rhombohedral calcium metal (R-3m), isolated Zr solute atom by ML-r2SCAN+rVV10 → heat of solution from its element 1.14 eV